Surrogate-model predictions for known or invented materials (not simulated directly).

[ML-r2SCANh] Cd2Fe4As3P9 (P4332): static relative permittivity = 26
[ML-HSE06] MoO3 (P31c, trigonal): static relative permittivity = 15
[ML-r2SCAN+U and HSE06] NaEr4Mn4Ag3F24 (P-1): static relative permittivity = 9
[ML-r2SCAN+rVV10] K7Ta2Ti15Ga7O49 (P-1, triclinic): static relative permittivity = 16
[ML-r2SCAN] TlIn(BO3)2 (R-3, rhombohedral): static relative permittivity = 11
[ML-r2SCAN] Al6FeO9 (R3): static relative permittivity = 11
[ML-r2SCAN] MgSrSn2P4 (I-4, tetragonal): static relative permittivity = 15
[ML-r2SCAN] KMg2Be5Al2P7 (P21/c, monoclinic): static relative permittivity = 15
[ML-r2SCAN] Ga7LaO12 (P-1): static relative permittivity = 14
[ML-HSE06] Ba2AlTaN4 (I-4, tetragonal): static relative permittivity = 17
[ML-r2SCAN and r2SCAN+rVV10] Mn2TeSe (P63/m, hexagonal): static relative permittivity = 9
[ML-r2SCAN] TmAlO3 (Imma, orthorhombic): static relative permittivity = 25
[ML-r2SCAN and r2SCAN+rVV10] BiSCl (Pnma, orthorhombic): static relative permittivity = 39
[ML-r2SCAN+U and HSE06] H2CoCaF7 (Pnma, orthorhombic): static relative permittivity = 6.0
[ML-r2SCAN] NaZnN (F-43m): static relative permittivity = 14
[ML-r2SCAN] LiScGa6Ge8O27 (P21/c, monoclinic): static relative permittivity = 10